Values estimated by a neural network for real and hypothetical materials (not simulated directly):

We ran ML-r²SCAN shifted to the HSE06 gap on La1 O6 (P21/m) and found that its α_dir(589 nm) is 13.3 per μm. We ran ML-r²SCAN+rVV10 shifted to the HSE06 gap on Br12 Dy3 Nd1 (P3121) and found that its α_dir(589 nm) is 0.0 per μm. When Ca5 Sn1 Te10 Th2 Tl2 (R-3m) is calculated with ML-r²SCAN+rVV10 shifted to the HSE06 gap, the α_dir(589 nm) is 1.9 per μm. We ran ML-r²SCAN shifted to the HSE06 gap on B2 Cs1 Fr1 O8 Si2 (P31c) and found that its α_dir(589 nm) is 0.0 per μm. We ran ML-r²SCAN shifted to the HSE06 gap + spin-orbit coupling on Br2 Pb2 Se1 (Fmm2) and found that its α_dir(589 nm) is 4.1 per μm. When copper barium tin sulfide (C2) is calculated with ML-r²SCAN shifted to the HSE06 gap, the α_dir(589 nm) is 0.3 per μm. When Cl6 Cs2 Ge1 Hg1 (Fm-3m) is calculated with ML-r²SCAN+rVV10 shifted to the HSE06 gap, the α_dir(589 nm) is 0.3 per μm. When Hg3 In2 Se6 (R3) is calculated with ML-r²SCAN shifted to the HSE06 gap + spin-orbit coupling, the α_dir(589 nm) is 11.2 per μm. We ran ML-r²SCAN shifted to the HSE06 gap on As2 Na2 O9 Y2 (P-1) and found that its α_dir(589 nm) is 0.0 per μm. We ran ML-r²SCAN+rVV10 shifted to the HSE06 gap on C10H19N2O4V (P21) and found that its α_dir(589 nm) is 0.0 per μm. When Sr5In2P6 (P63mc) is calculated with ML-r²SCAN+rVV10 shifted to the HSE06 gap, the α_dir(589 nm) is 6.5 per μm. When Ni1 Np3 O8 (Amm2) is calculated with ML-r²SCAN+U shifted to the HSE06 gap, the α_dir(589 nm) is 0.1 per μm.